{"formula": "orthorhombic U2GeSi3", "sg": "Pmmn", "xc": "ML-r²SCAN", "ρ(300 K) [micro-ohm cm]": 57}
{"formula": "c-BN(001)/YRh5 interface", "xc": "ML-r²SCAN", "interface energy per unit area [J/m^2]": 2.95}
{"formula": "cubic ZnNi3", "sg": "Pm-3m", "case": "(111)-oriented surface", "xc": "an ML model of the study of adsorption in HSE06 (starting from r2SCAN+rVV10's structures)", "HSE06-calculated sulfur adsorption energy ΔE_S [eV]": -1.88}
{"formula": "Ba2Be5GaTeP5", "sg": "P3m1", "case": "(11-20) surface", "xc": "ML-r2SCAN+rVV10", "specific surface energy [J/m^2]": 0.72}
{"formula": "Fe3Ni2BiC", "sg": "P-6m2", "xc": "ML-r²SCAN", "compression modulus [GPa]": 145}
{"formula": "AlGaAs2(110)/Pd5B2 interface", "xc": "ML-r²SCAN", "interface energy per unit area [J/m^2]": 0.48}
{"formula": "monoclinic copper pyrovanadate (Cu2V2O7)", "sg": "C2/m", "xc": "ML-r2SCAN and HSE06", "ion-clamped dielectric constant": 4.43}
{"formula": "cubic InCuNiZr", "sg": "F-43m", "xc": "ML-r²SCAN", "estimated band gap [eV]": 0.00}